These calculated values have been blurred a little, so none is exact.

Approximate HSE06 puts the trap depth E_c − E_t (4-/5-) for a defect pair of a silicon antisite on the hafnium site and a phosphorus dopant on a silicon site in tetragonal HfSiO4 (hafnium silicate) (I41/amd) (remark: P_Si–Si_Hf(-4) may not be converged; P_Si–Si_Hf(-5) can rearrange into a lower defect; P_Si–Si_Hf(-5) may not be converged; the host may rearrange around P_Si–Si_Hf(-4)) at 1.00 eV.
Entry for Mg_i migration in cubic ordered Si0.5Ge0.5 (F-43m, ordered zinc-blende, +2 charge state): approximate r2SCAN E_mig for 3D diffusion = 1.23 eV.
The approximate r2SCAN+rVV10 with HSE06 band edges data give the valence-band edge of WSeTe above that of SnS2 for SnS2 on WSeTe (remark: unreliable, as it has next to no gap; this method failed a lab check: barrier for holes) as 3.05 eV.
Approximate r2SCAN with HSE06 band edges puts the Φ_Bn for Nb6C5 on c-BN(001) (remark: this method failed its lab check) at 3.1 eV.
The table lists the approximate r2SCAN trap level E_t − E_v (3+/2+) for a defect pair of a carbon vacancy and an arsenic dopant on a silicon site in 4H-silicon carbide as about 0.20 eV.
We consider Be substituting for Ge or Si at the Ge/Si(110) heterointerface (1.59×10¹⁴/cm²), for which the approximate HSE06 partitioning energy (bulk Ge minus bulk Si) is about -1.40 eV.
For the Si/Si0.75Ge0.25(001) heterojunction with Li incorporated interstitially at the interface (1.66×10¹⁴/cm²) (remark: the alloy is an ordered stand-in), the dopant energy at the interface relative to that in bulk Si0.75Ge0.25 at the approximate r2SCAN level of theory is 0.0 eV.
For the conduction-band edge of Te2O5 above that of Si2N2O of orthorhombic Si2N2O(110) covered by monoclinic Te2O5(001), approximate r2SCAN+rVV10 with HSE06 band edges yields -3.54 eV.
In this work, the relative energy of the most stable configuration found at 4.8 Å separation (q = 0, closest pair set to zero) for a defect pair of a silicon dopant on an indium site and a carbon dopant on an arsenic site in CuAu-type In0.5Ga0.5As (ordered alloy structure) (remark: C_As–Si_In(0) can rearrange into a lower defect) at the approximate r2SCAN level is 0.31 eV.
The approximate r2SCAN number for the trap level E_t − E_v (1-/2-) of a defect pair of a silicon dopant on a hafnium site and a fluorine dopant on an oxygen site in monoclinic ordered Hf0.5Zr0.5O2 (Pc, ordered alloy structure) (remark: some electrons of F_O–Si_Hf(-2) may be the host's own) is about 4.2 eV.
According to approximate r2SCAN+rVV10 with HSE06 band edges, the conduction-band edge of Sb2Se3 above that of CaMg2Sb2 for trigonal CaMg2Sb2(0001) covered by orthorhombic Sb2Se3(100) equals about -0.90 eV.
According to approximate r2SCAN+rVV10 with HSE06 band edges, the conduction-band edge of Ag2SiO3 above that of K2PtCl4 for tetragonal K2PtCl4(001) covered by orthorhombic Ag2SiO3(001) equals 0.06 eV.
For 1L-GaS/1L-ZrNCl, the approximate r2SCAN+rVV10 with HSE06 band edges conduction-band edge of GaS above that of ZrNCl is about 1.1 eV.
For a defect pair of an indium dopant on a gallium site and a fluorine dopant on a nitrogen site in hexagonal gallium nitride, the relative energy of the most stable configuration found at 3.23 Å separation (q = +2, closest pair set to zero) expected from approximate r2SCAN is about -0.29 eV.
For a cubic NiAl(111)/hexagonal MoTe2(0001) Schottky contact (remark: this method failed a lab check: a barrier's change between two metals on one substrate), we find the approximate r2SCAN+rVV10 with HSE06 band edges Φ_Bn to be about 0.35 eV.
With the approximate r2SCAN+rVV10 with HSE06 band edges functional, the Φ_Bp for a tetragonal YSi2(103)/xenotime TbPO4(110) Schottky contact (remark: this method failed a lab check: a barrier's change between two metals on one substrate; 4f levels left out) works out to 5.04 eV.
In the approximate r2SCAN description of a defect pair of a nitrogen dopant on an oxygen site and a magnesium dopant on a titanium site in anatase titanium dioxide, the relative energy of the most stable configuration found at 3.87 Å separation (q = -3, closest pair set to zero) is about -0.55 eV.
Method: approximate HSE06; property: pairing energy (neutral defects, isolated defects minus complex); structure: a defect pair of an oxygen interstitial and a carbon antisite on the silicon site in 4H-silicon carbide (remark: C_Si–O_i can rearrange into a lower defect); value: about 1.35 eV.
